Estimated by a model fitted to DFT

Calculations on Pm-3m SrMg(110) on Fm-3m K2S(110) with estimated r²SCAN+rVV10 (remark: this method failed a lab check: work of separation) yield an ideal work of separation of 0.53 J/m^2.